{"compound": "β-Al0.5In0.25Ga1.25O3/β-Al1.5Ga0.5O3 on β-AlIn0.25Ga0.75O3(001)", "method": "an ML model of a dielectric-dependent hybrid + spin-orbit coupling", "remark": "this method failed a lab check", "valence band discontinuity ΔE_v (positive if higher in β-Al₀.₅In₀.₂₅Ga₁.₂₅O₃) [eV]": 0.36}
{"compound": "MoTi on amorphous Al2O3", "method": "ML-r²SCAN", "remark": "a learned potential made the glass", "unrelaxed W_ad [J/m^2]": 3.28}